Estimates only: a machine-learned model predicted what each named method would give, and no value below is a calculation or measurement. Some random noise has been added.

Note on the Ag_i defect in the interfacial region of EuSi2/Si(001) (remark: an idealized interface): dopant segregation energy (best interface site relative to the semiconductor interior, negative if the interface is preferred) with surrogate r2SCAN is -2.7 eV.
Next is an interface holding S at a coverage of 0.15 ML between CuZn(110) and TaSi2(11-21) (C40 type) (remark: this method has passed no lab check, and failed one on pairs that react), where surrogate r2SCAN+rVV10 puts the work of adhesion (energy per area to part the interface into relaxed surfaces, leaving the impurity where the energy is lower) at 1.8 J m-2.
The table lists the surrogate HSE06 sequential binding energy (energy with which the preformed neutral cluster holds one further neutral interstitial) for the complex formed when the Mn interstitial joins the As4V complex in diamond cubic Si as 1.6 eV.
Based on surrogate HSE06, the binding energy for neutral pair from neutral constituents (energy released on pairing) for a gallium dopant on a silicon site neighboring the chromium interstitial in alpha-quartz silica is estimated at 6.57 eV.
